Neural-network predictions for real and hypothetical materials (not first-principles results)

orthorhombic MgTa₃Cu₄O₁₂ (Pnma) / ML-HSE06 / estimated bandgap energy: 0.9 eV
tetragonal YNi₂Si₂ (I4/mmm) / ML-HSE06 / estimated bandgap energy: 0.0 eV
tetragonal InAl₂As₃ (P4̄m2) / ML-G0W0 with spin-orbit coupling / estimated bandgap energy: 2.1 eV
CaCd5P4 (R3m) / ML-HSE06 / estimated bandgap energy: 0.8 eV
BaLiCuSiSe4 (I-4) / an ML model of an optimally tuned hybrid with spin-orbit coupling / estimated bandgap energy: 2.8 eV
monoclinic HfSi₁₇N₂₄ (Pm) / ML-HSE06 / estimated bandgap energy: 4.3 eV
tetragonal Rh₁₁O₁₅N (I4/mmm) / ML-HSE06 / estimated bandgap energy: 1.4 eV
trigonal K₂SrMgCuSn₂Te₆ (P3) / ML-HSE06 / estimated bandgap energy: 0.8 eV
rhombohedral ordered SnSe₀.₅S₁.₅ (R3̄m) / ML-HSE06 / estimated bandgap energy: 1.6 eV
triclinic Pd₃Po₈SeO₁₆F₁₂ (P1) / ML-HSE06+D3 / estimated bandgap energy: 2.9 eV
orthorhombic MgCo₂O₃ (Pnma) / ML-HSEsol / estimated bandgap energy: 3.7 eV
triclinic Dy₄Be₂CdTe₅Se₄ (P1̄) / ML-HSE06 (remark: 4f levels left out) / estimated bandgap energy: 1.7 eV
rhombohedral aluminum oxyhydroxide (R3) / ML-HSE06 / estimated bandgap energy: 7.7 eV
orthorhombic BaCaV₂O₇ (Pnma) / ML-HSE06 / estimated bandgap energy: 4.9 eV
Li3InSiSe5 (Pna21) / ML-GW (G₀W₀@r²SCAN) / estimated bandgap energy: 3.8 eV
monoclinic K₂TlTiI₆ (C2) / ML-HSE06 / estimated bandgap energy: 2.2 eV
orthorhombic Na₆In₃As₅ (Cmce) / ML-HSE06 / estimated bandgap energy: 1.0 eV
tetragonal TlBiTeS (P4/nmm) / ML-HSE06 / estimated bandgap energy: 0.7 eV
trigonal Zr₃Cd₃Pt₃S₈O₄ (P3m1) / ML-HSE06 / estimated bandgap energy: 0.9 eV
monoclinic ScSnTeF (Pm) / ML-HSE06 / estimated bandgap energy: 0.0 eV
rhombohedral GdIn₃O₆ (R3) / ML-HSE06 / estimated bandgap energy: 3.3 eV
monoclinic GdRu₃O₆ (C2/m) / ML-HSE06 / estimated bandgap energy: 1.1 eV
Ba2BiInO6 (Fm-3m) / ML-QSGW / estimated bandgap energy: 2.1 eV
trigonal CsLu₂PSe₂ (P3̄m1) / ML-HSE06 / estimated bandgap energy: 1.2 eV
orthorhombic SrSn₂F₁₁ (Cmmm) / ML-HSE06 / estimated bandgap energy: 4.0 eV
Sc3Zn7Cr2F27 (Pna21) / ML-HSE06 / estimated bandgap energy: 3.5 eV
cubic GaMo₄Se₈ / ML-HSE06 / estimated bandgap energy: 0.9 eV
monoclinic NaCrGeSe₃ (P2₁/m) / ML-HSE06 / estimated bandgap energy: 1.2 eV
AgZnGa2Sc4 (P-6m2) / an ML model of an optimally tuned hybrid with spin-orbit coupling / estimated bandgap energy: 0.5 eV
monoclinic BaAg₂F₈ (P2₁/c) / ML-HSE06 / estimated bandgap energy: 3.6 eV
orthorhombic Hf₃TiV₂Bi₆O₂₁ (Cmcm) / ML-DD-RSH-CAM with spin-orbit coupling / estimated bandgap energy: 3.2 eV
orthorhombic Y₃GeO₅(OH)₃ (Cmcm) / ML-HSE06 / estimated bandgap energy: 5.8 eV